Machine-learning estimates, not calculations

compound	theory	remark	work of separation [J/m²]
NiGe (101) on top of ErAs (100)	ML-estimated r²SCAN+rVV10	-	1.87
Fe (110) on top of ZrH2 (112)	ML-estimated r²SCAN+rVV10	-	2.87
V8N (100) on top of YIr2 (110)	ML-estimated r²SCAN+rVV10	-	5.19
NdGa2 (10-12) on top of ferroelectric orthorhombic ZrO2 (110)	ML-estimated r²SCAN+rVV10	this method failed a lab check: work of separation	1.83
Pm-3m NbIr3(100) on Fm-3m NbN(100)	ML-estimated r²SCAN+rVV10	-	3.87
Fe3Al (110) on top of Mo (100)	ML-estimated r²SCAN+rVV10	-	4.39
RhSi (110) on top of CuBr (110)	ML-estimated r²SCAN+rVV10	this method failed a lab check: work of separation	0.9
Pt2Si (101) on top of Ni3Ge (110)	ML-estimated r²SCAN+rVV10	-	4.08
Ca2GeO4 (010) on top of CuBSe2 (101)	ML-estimated r²SCAN+rVV10	-	1.2
P63/mmc Be(10-10) on Fm-3m Pt(111)	ML-estimated r²SCAN+rVV10	-	4.82
Y5Si3 (10-10) on top of TaB (010)	ML-estimated r²SCAN+rVV10	-	3.69
Zn (0001) on top of tetragonal zirconia-type ZrO2 (101)	ML-estimated r²SCAN+rVV10	this method failed a lab check: a work of adhesion's change between two substrates	0.5
V2C (010) on top of Ti3O (0001)	ML-estimated r²SCAN+rVV10	-	5.01
Ir3Ge7 (100) on top of Cu2CdSiTe4 (001)	ML-estimated r²SCAN+rVV10	this method failed a lab check: work of separation	1.1
Nb(110) on Sb2O3(100) (valentinite structure)	ML-estimated r²SCAN+rVV10	this method failed a lab check: a work of adhesion's change between two substrates	0.81
NiSi2 (111) on top of Zr (10-10)	ML-estimated r²SCAN+rVV10	-	3.65